Machine-learning estimates, not calculations

formula  functional  remark  ideal work of separation [J/m²]
orthorhombic PdF4(010) covered by tetragonal HgI2(001)  ML-r2SCAN+rVV10  -  0.4
Pm-3m TbZn(110) on P6/mmm LaZn5(11-21)  ML-r2SCAN+rVV10  -  2.2
interface between Sr(001) and Si3N4(10−10) (β-silicon nitride structure)  ML-r2SCAN+rVV10  this method failed its lab check  1.4
rhombohedral Sr2NI(10-14) covered by cubic ZnGa2O4(110)  ML-r2SCAN+rVV10  -  1.2